Surrogate-model predictions

## HfZrO4 (Pc), Ge on Zr's site next to Y on Zr's site, an ordered alloy
ML-HSE06 results
Eb for Ge_Zr⁰ + Y_Zr⁻ → (Ge_Zr-Y_Zr)⁻ (energy released on pairing): 0.19 eV

## 3C-SiC (F-43m), P-for-Si substitution paired with a Zn-for-C substitution
estimated HSE06 results
Eb for P_Si⁺ + Zn_C²⁻ → (P_Si-Zn_C)⁻ (energy released on pairing): 1.88 eV

## monoclinic HfO2, Mn-for-Hf substitution paired with a P-for-Hf substitution
surrogate HSE06 results
remark: shallow levels aren't counted
(0/-) charge transition level above the VBM: 2.52 eV

## zinc-blende GaAs, As on the Ga site paired with a Ni interstitial
estimated HSE06 results
Eb for Fermi level at the valence band maximum (energy released on pairing): -0.15 eV

## diamond cubic Si (Fd-3m), Ag on Si's site next to In on Si's site
ML-estimated HSE06 results
Eb for Fermi level in the middle of the gap (energy released on pairing): 0.97 eV

## A-La2O3, Ge-for-La substitution paired with a Cl interstitial
estimated HSE06 results
remark: shallow levels aren't counted
(2-/4-) charge transition level below the CBM: 0.66 eV

## monoclinic ZrO2, Te-for-O substitution paired with a C interstitial
ML-predicted HSE06 results
Eb for Te_O²⁺ + C_i⁴⁺ → (Te_O-C_i)⁶⁺ (energy released on pairing): -0.75 eV

## rutile GeO2 (P42/mnm), Be-for-Ge substitution paired with a Ga-for-Ge substitution
ML-estimated HSE06 results
remark: shallow levels aren't counted
(0/-) charge transition level above the VBM: 0.69 eV

## tetragonal SrTiO3, C interstitial paired with a Cu interstitial
estimated HSE06 results
Eb for C_i⁻ + Cu_i⁺ → (C_i-Cu_i)⁰ (energy released on pairing): 0.45 eV

## α-Al2O3 (R-3c), Sc-for-Al substitution paired with the O vacancy
ML-HSE06 results
remark: shallow levels aren't counted
(0/-) charge transition level below the CBM: 1.22 eV

## β-Ga2O3 (C2/m), N-for-O substitution paired with a Re-for-Ga substitution
surrogate HSE06 results
Eb for N_O⁻ + Re_Ga²⁺ → (N_O-Re_Ga)⁺ (energy released on pairing): 1.51 eV

## hexagonal GaN, Si-for-Ga substitution paired with a Li interstitial
surrogate HSE06 results
Eb for Si_Ga⁺ + Li_i⁺ → (Si_Ga-Li_i)²⁺ (energy released on pairing): -0.5 eV